Co$_2$Gd$_4$Ge$_5$Mg (P$\bar{6}$m2, No. 187) was studied in ML-r²SCAN, where its plasma energy ħω_p equals 2.12 eV.

Within ML-r²SCAN, C$_4$MgO$_4$ (I4/mcm, No. 140) is found to have a r2SCAN electronic dielectric constant of 2.94.

As$_7$Fe$_4$O$_{28}$Sr$_2$V (P$\bar{4}$m2, No. 115) was studied in ML-HSE06, where its optical permittivity ε$_{opt}$ equals 3.51.

Ac on Sn's site in CsAcSnS4 (P21/m) (in the growth that favours it most) was studied in ML-r²SCAN+rVV10 with HSE06 band edges (remark: further charges may be stable), where its defect formation enthalpy with the Fermi energy at midgap equals 1.72 eV.